MgSe0.1875Te0.8125/In0.625Al0.375Sb on In0.25Al0.75Sb(001) by ML-HSE06 with spin–orbit coupling (remark: this method failed a lab check) -> hole barrier from the first layer into the second -1.50 eV
interface of Ga$_{0.5625}$In$_{0.4375}$As with In$_{0.4375}$Al$_{0.5625}$As$_{0.625}$P$_{0.375}$ grown on In$_{0.1875}$Ga$_{0.8125}$As(001) by ML-HSE06 with spin–orbit coupling (remark: this method failed a lab check) -> hole barrier from the first layer into the second 0.52 eV
interface of Al$_{0.375}$In$_{0.625}$As with AlSb$_{0.8125}$As$_{0.1875}$ grown on CdSe$_{0.875}$Te$_{0.125}$(001) by ML-HSE06 with spin–orbit coupling (remark: this method failed a lab check) -> hole barrier from the first layer into the second -0.22 eV
interface of In$_{0.6875}$Ga$_{0.3125}$As$_{0.5625}$P$_{0.4375}$ with GaSb$_{0.125}$As$_{0.875}$ grown on GaAs(001) by ML-HSE06 with spin–orbit coupling (remark: this method failed a lab check) -> hole barrier from the first layer into the second -0.21 eV
In0.125Ga0.875As0.8125Sb0.1875/InP on GaAs(001) by ML-HSE06 with spin–orbit coupling (remark: this method failed a lab check) -> hole barrier from the first layer into the second 0.64 eV
interface of InSb$_{0.8125}$As$_{0.1875}$ with Al$_{0.75}$In$_{0.25}$As grown on GaSb(001) by ML-HSE06 with spin–orbit coupling (remark: this method failed a lab check) -> hole barrier from the first layer into the second 0.89 eV
In0.875Ga0.125As/In0.25Al0.0625Ga0.6875As0.75Sb0.25 on GaAs(001) by ML-HSE06 with spin–orbit coupling (remark: this method failed a lab check) -> hole barrier from the first layer into the second -0.15 eV
interface of Cd$_{0.8125}$Zn$_{0.1875}$Se with In$_{0.875}$Ga$_{0.125}$As$_{0.125}$P$_{0.875}$ grown on InP(001) by ML-HSE06 with spin–orbit coupling (remark: this method failed a lab check) -> hole barrier from the first layer into the second -0.37 eV
interface of Zn$_{0.0625}$Cd$_{0.9375}$S$_{0.75}$Se$_{0.25}$ with GaSb$_{0.375}$As$_{0.625}$ grown on InP(001) by ML-HSE06 with spin–orbit coupling (remark: this method failed a lab check) -> hole barrier from the first layer into the second -1.55 eV
interface of Zn$_{0.25}$Mg$_{0.75}$Se$_{0.75}$Te$_{0.25}$ with In$_{0.9375}$Al$_{0.0625}$As$_{0.25}$P$_{0.75}$ grown on GaSb(001) by ML-HSE06 with spin–orbit coupling (remark: this method failed a lab check) -> hole barrier from the first layer into the second -0.78 eV
interface of GaP$_{0.1875}$As$_{0.8125}$ with Ge$_{0.875}$Si$_{0.125}$ grown on Si$_{0.25}$Ge$_{0.75}$(001) by ML-HSE06 with spin–orbit coupling (remark: this method failed a lab check) -> hole barrier from the first layer into the second -0.53 eV
interface of Al$_{0.0625}$Ga$_{0.9375}$As$_{0.1875}$Sb$_{0.8125}$ with Ga$_{0.875}$Al$_{0.125}$Sb grown on InP(001) by ML-HSE06 with spin–orbit coupling (remark: this method failed a lab check) -> hole barrier from the first layer into the second -0.13 eV
interface of Ge$_{0.03125}$Si$_{0.96875}$ with Ge$_{0.21875}$Si$_{0.78125}$ grown on Si$_{0.5}$Ge$_{0.5}$(001) by ML-HSE06 with spin–orbit coupling (remark: this method failed a lab check) -> hole barrier from the first layer into the second -0.09 eV
AlAs/AlAs on GaSb(001) by ML-HSE06 with spin–orbit coupling (remark: this method failed a lab check) -> hole barrier from the first layer into the second 0.01 eV
interface of GaAs with Sn$_{0.03125}$Ge$_{0.96875}$ grown on InP(001) by ML-HSE06 with spin–orbit coupling (remark: this method failed a lab check) -> hole barrier from the first layer into the second -0.49 eV
interface of Ga$_{0.9375}$Al$_{0.0625}$As with Ga$_{0.25}$Al$_{0.75}$As grown on GaP(001) by ML-HSE06 with spin–orbit coupling (remark: this method failed a lab check) -> hole barrier from the first layer into the second 0.42 eV
interface of Cd$_{0.625}$Zn$_{0.375}$Se with InAs grown on GaSb(001) by ML-HSE06 with spin–orbit coupling (remark: this method failed a lab check) -> hole barrier from the first layer into the second -0.70 eV
interface of Al$_{0.875}$In$_{0.125}$As with AlAs grown on GaP(001) by ML-HSE06 with spin–orbit coupling (remark: this method failed a lab check) -> hole barrier from the first layer into the second 0.15 eV
interface of Ge with In$_{0.125}$Ga$_{0.875}$As$_{0.9375}$P$_{0.0625}$ grown on GaAs(001) by ML-HSE06 with spin–orbit coupling (remark: this method failed a lab check) -> hole barrier from the first layer into the second 0.53 eV
interface of Ga$_{0.75}$In$_{0.25}$Sb with AlSb$_{0.75}$As$_{0.25}$ grown on GaSb(001) by ML-HSE06 with spin–orbit coupling (remark: this method failed a lab check) -> hole barrier from the first layer into the second 0.62 eV
interface of Zn$_{0.9375}$Hg$_{0.0625}$Se with Ga$_{0.75}$In$_{0.25}$P grown on Si$_{0.75}$Ge$_{0.25}$(001) by ML-HSE06 with spin–orbit coupling (remark: this method failed a lab check) -> hole barrier from the first layer into the second -0.22 eV
interface of AlSb$_{0.5}$As$_{0.5}$ with In$_{0.25}$Al$_{0.75}$As$_{0.375}$Sb$_{0.625}$ grown on CdTe(110) by ML-HSE06 with spin–orbit coupling (remark: this method failed a lab check) -> hole barrier from the first layer into the second -0.11 eV
interface of AlP with In$_{0.125}$Ga$_{0.875}$As$_{0.3125}$P$_{0.6875}$ grown on GaAs(001) by ML-HSE06 with spin–orbit coupling (remark: this method failed a lab check) -> hole barrier from the first layer into the second -0.68 eV
interface of AlSb$_{0.75}$As$_{0.25}$ with GaP grown on AlAs$_{0.75}$P$_{0.25}$(001) by ML-HSE06 with spin–orbit coupling (remark: this method failed a lab check) -> hole barrier from the first layer into the second 0.83 eV